Approximate values: calculated results with some random noise added.

The short answer is that the approximate HSE06 transition level (2+/0) below Ec for a defect pair of substitutional C on the O site and substitutional W on the Hf site in monoclinic HfO2 (P2_1/c, no. 14) (remark: C_O–W_Hf can rearrange into a lower defect) is about 3.1 eV.
Note on Cu on Zn's site next to a vacancy of Zn in wurtzite ZnO (P63mc): double acceptor level (-/2-) below Ec with approximate HSE06 is about 1.3 eV.
What does approximate HSE06 give for the donor level (+/0) below Ec of a defect pair of substitutional F on the S site and substitutional F on the S site in 2H-MoS2? about 0.73 eV.
With approximate HSE06, the transition level (-/3-) below Ec for a defect pair of substitutional Ga on the Si site and O in an interstitial position in 4H-SiC is about 0.53 eV.
For a system consisting of Ca on Hf's site next to Y on Hf's site in monoclinic HfO2 (P21/c) (remark: the host may rearrange around Ca_Hf–Y_Hf(-1)), the approximate HSE06 transition level (-/3-) below Ec is 4.79 eV.
Next is a defect pair of substitutional Al on the Ga site and F in an interstitial position in InGaZnO4 (P2/m, no. 10, ordered alloy phase) (remark: Al_Ga–F_i(+1) can rearrange into a lower defect; Al_Ga–F_i can rearrange into a lower defect), where approximate HSE06 puts the double donor level (2+/+) below Ec at 3.32 eV.
Using approximate HSE06, we find that the transition level (8+/6+) below Ec for a defect pair of substitutional C on the O site and substitutional C on the O site in HfZrO4 (Pc, no. 7, ordered alloy phase) (remark: the host may rearrange around C_O–C_O(+8); C_O–C_O(+8) may not be converged; the host may rearrange around C_O–C_O(+6); C_O–C_O(+6) may not be converged; a level of C_O–C_O may be missing) is about 4.29 eV.
The donor level (+/0) below Ec that approximate HSE06 assigns to a defect pair of substitutional Ti on the Hf site and substitutional Y on the Hf site in HfZrO4 (Pc, no. 7, ordered alloy phase) (remark: the host may rearrange around Ti_Hf–Y_Hf(+1)) is about 4.6 eV.
For reference, the approximate HSE06 transition level (-/4-) below Ec for Mg on Sc's site next to a vacancy of Sc in cubic Sc2O3 (Ia-3) (remark: Mg_Sc–v_Sc(-4) may not be converged) is 3.7 eV.
Approximate HSE06 puts the transition level (-/3-) below Ec for a defect pair of substitutional Zr on the La site and a native O interstitial in hexagonal La2O3 (P-3m1, no. 164) (remark: the host may rearrange around Zr_La–O_i(-3)) at about 0.45 eV.
Our approximate HSE06 estimate of the transition level (5+/4+) below Ec for a defect pair of substitutional N on the O site and substitutional Ti on the Hf site in hafnon (HfSiO4) (remark: N_O–Ti_Hf(+5) may not be converged; N_O–Ti_Hf(+4) may not be converged; the host may rearrange around N_O–Ti_Hf(+4); the host may rearrange around N_O–Ti_Hf(+5)) is 7.76 eV.
We report the approximate HSE06 transition level (4+/2+) below Ec for a defect pair of substitutional N on the O site and a La-site vacancy in hexagonal La2O3 (P-3m1, no. 164) (remark: N_O–v_La(+4) may not be converged) as 3.84 eV.
We report the approximate HSE06 transition level (-/3-) below Ec for Ca on Zr's site next to interstitial H in monoclinic ZrO2 (P21/c) as 1.0 eV.
Note on a defect pair of substitutional F on the O site and a native O interstitial in cubic Y2O3 (remark: F_O–O_i(-1) has rearranged away from the named sites; F_O–O_i(-2) has rearranged away from the named sites; at or just beyond a band edge in HSE06): double acceptor level (-/2-) below Ec with approximate PBE0 is -0.57 eV.
Estimated double donor level (2+/+) below Ec for a defect pair of Si on the N site and substitutional Ti on the Si site in beta-Si3N4 (approximate HSE06): about 3.63 eV.
We report the approximate HSE06 donor level (+/0) below Ec for a defect pair of a substitutional Al dopant and a substitutional Au dopant in Si as about 0.76 eV.
As for a defect pair of substitutional Ga on the Hf site and substitutional Ti on the Hf site in HfZrO4 (Pc, no. 7, ordered alloy phase) (remark: the host may rearrange around Ga_Hf–Ti_Hf(+1); the host may rearrange around Ga_Hf–Ti_Hf(+2)), the double donor level (2+/+) below Ec with approximate HSE06 comes out at 5.30 eV.
